Within ML-r2SCAN, MgHfN2 (Pnma) is found to have a CBM effective mass of 0.54 m₀. CuRe<sub>2</sub>(NH<sub>3</sub>)<sub>4</sub>O<sub>8</sub> (P-1) was studied in ML-r2SCAN+U (remark: without LO-TO splitting), where its highest phonon wavenumber at q = 0 (without LO–TO splitting) equals 3574 cm⁻¹. Within ML-r2SCAN+rVV10, amorphous In<sub>2</sub>O<sub>3</sub>–ZnO–SiO<sub>2</sub>–SnO<sub>2</sub> (31.6 mol% In<sub>2</sub>O<sub>3</sub>, 42.1 mol% ZnO, 19.7 mol% SiO<sub>2</sub>, 6.6 mol% SnO<sub>2</sub>) (remark: a learned potential made the glass) is found to have an energy of formation of -1.93 eV atom⁻¹. Within ML-r2SCAN with HSE06 band edges, 6H-SiC(000-1) covered by La<sub>3</sub>In (remark: this method failed a lab check) is found to have a Schottky barrier to the conduction band of 1.88 eV. Within ML-r2SCAN, amorphous La<sub>2</sub>O<sub>3</sub>–SiO<sub>2</sub>–MgO (34.2 mol% La<sub>2</sub>O<sub>3</sub>, 33.6 mol% SiO<sub>2</sub>, 32.2 mol% MgO) (remark: a learned potential made the glass) is found to have a ΔE<sub>f</sub> of -3.36 eV atom⁻¹. a-Al<sub>2</sub>O<sub>3</sub> covered by crystalline WZrN<sub>2</sub>, with 2 O/nm² at the interface was studied in ML-r2SCAN (remark: a learned potential made the glass; this method failed a lab check), where its EWF equals 4.61 eV. Na<sub>3</sub>SbTeSe<sub>3</sub> (R3m) was studied in ML-r2SCAN+rVV10 (remark: without LO-TO splitting), where its highest phonon wavenumber at q = 0 (without LO–TO splitting) equals 255 cm⁻¹. Within ML-r2SCAN, CrN<sub>2</sub>(10-12) surface (P6<sub>3</sub>/mmc) (from the bulk band edges) is found to have an E<sub>vac</sub> − E<sub>VBM</sub> of 4.59 eV. Within ML-r2SCAN+rVV10, Rb<sub>2</sub>InAlS<sub>4</sub>(110) surface (I-42m) is found to have an E<sub>vac</sub> − E<sub>VBM</sub> of 3.62 eV. Mo<sub>4</sub>MnSi<sub>3</sub> (I4/mcm) was studied in ML-r2SCAN, where its formation energy from the elements equals -0.39 eV atom⁻¹. a-SiO<sub>2</sub>/a-HfO<sub>2</sub> (oxide layer: 50% Sm + 50% Sc) was studied in ML-r2SCAN (remark: a learned potential made the glass; this method failed a lab check; the HfO2 is largely crystalline), where its ΔV<sub>T</sub> equals -0.330 V. a tetragonal PbTiO<sub>3</sub>(100)/orthorhombic PdS<sub>2</sub>(001) stack was studied in ML-r2SCAN+rVV10 (remark: this method failed a lab check), where its work of separation W<sub>sep</sub> equals 0.59 J/m². the interface of GaAs<sub>0.25</sub>Sb<sub>0.75</sub> with Zn<sub>0.875</sub>Cd<sub>0.125</sub>Se (substrate: GaAs(001)) was studied in ML-HSE06 + SOC (remark: this method failed a lab check), where its band offset CBM(Zn<sub>0.875</sub>Cd<sub>0.125</sub>Se) − CBM(GaAs<sub>0.25</sub>Sb<sub>0.75</sub>) equals -0.19 eV. Within ML-r2SCAN, Sr<sub>3</sub>O(GeO<sub>4</sub>) (I4/mcm) is found to have a predicted E<sub>g</sub> of 3.41 eV. amorphous Si<sub>0.96</sub>Al<sub>0.04</sub>O<sub>1.64</sub>N<sub>0.22</sub> was studied in ML-r2SCAN (remark: a learned potential made the glass), where its ΔE<sub>f</sub> equals -2.64 eV atom⁻¹. the interface of AlSb with In<sub>0.8125</sub>Al<sub>0.1875</sub>As (substrate: InP(001)) was studied in ML-HSE06 + SOC (remark: this method failed a lab check), where its band offset CBM(In<sub>0.8125</sub>Al<sub>0.1875</sub>As) − CBM(AlSb) equals -0.79 eV.